Machine-learning estimates, not calculations

| Compound | Functional | Remark | W_sep [J/m²] |
|---|---|---|---|
| P4/nmm BiOI(001) on P-3m1 Nd2O2S(0001) | surrogate r²SCAN+rVV10 | - | 0.3 |
| tetragonal ThOSe(001)/tetragonal ZnAl₂Se₄(001) | surrogate r²SCAN+rVV10 | - | 0.7 |
| cubic LaMg₂(111)/cubic Cr(110) | surrogate r²SCAN+rVV10 | - | 2.5 |
| tetragonal Hf₃Ge₂(111)/hexagonal MgB₂(10-10) | surrogate r²SCAN+rVV10 | - | 4.4 |
| orthorhombic ScGe₂(010)/hexagonal Zr₅Al₃C(10-10) | surrogate r²SCAN+rVV10 | - | 3.5 |
| rhombohedral RbErS₂(0001)/triclinic Bi₄O₇(010) | surrogate r²SCAN+rVV10 | - | 0.9 |
| Ag(001) on Si3N4(0001) (β-silicon nitride structure) | surrogate r²SCAN+rVV10 | this method failed its lab check | 1.1 |
| orthorhombic SrSn(010)/cubic KI(110) | surrogate r²SCAN+rVV10 | this method failed a lab check: work of separation | 0.3 |
| Pnma Sr3GeO(100) on Cmc21 BaZnF4(010) | surrogate r²SCAN+rVV10 | - | 0.8 |
| cubic Mo₃Al₂C(100)/cubic Nb₃Al₂C(100) | surrogate r²SCAN+rVV10 | - | 4.9 |
| tetragonal NbIr(101)/cubic YH₂(111) | surrogate r²SCAN+rVV10 | - | 2.6 |
| cubic Fe₃O₄(110)/orthorhombic ScAlN₂(010) [wurtzite (10-10)] | surrogate r²SCAN+rVV10 | this method failed a lab check: work of separation | 2.6 |
| tetragonal CoPt(101)/cubic HgPo(110) | surrogate r²SCAN+rVV10 | - | 2.1 |
| cubic PaN(100)/rhombohedral Al₂O₃(01-12) | surrogate r²SCAN+rVV10 | this method failed a lab check: work of separation | 2.2 |
| P6222 TaGe2(0001) on I4/mmm Th2N2Te(102) | surrogate r²SCAN+rVV10 | this method failed a lab check: work of separation | 1.3 |
| P4/mmm BaNb7O9(001) on Fm-3m Au(110) | surrogate r²SCAN+rVV10 | - | 1.4 |
| monoclinic TaSb₂(10-1)/hexagonal ThNi₂(0001) | surrogate r²SCAN+rVV10 | - | 2.5 |
| cubic Ti₃AlC(100)/rhombohedral Ni₃Se₂(10-11) | surrogate r²SCAN+rVV10 | - | 3.2 |
| cubic Ir(110)/tetragonal WSi₂(110) | surrogate r²SCAN+rVV10 | - | 5.3 |
| Co(0001) on a LaInO₃(010) substrate | surrogate r²SCAN+rVV10 | this method failed a lab check: a work of adhesion's change between two substrates | 2.1 |
| cubic Ca(111)/cubic TiRu(111) | surrogate r²SCAN+rVV10 | - | 2.7 |
| tetragonal IrO₂(100)/hexagonal NbAu₂(10-11) | surrogate r²SCAN+rVV10 | - | 3.4 |
| tetragonal Hf₃Ge₂(111)/tetragonal FeNi(001) | surrogate r²SCAN+rVV10 | - | 3.6 |
| P4/nmm TaMoN(001) on P21/m TaS3(10-1) | surrogate r²SCAN+rVV10 | - | 0.9 |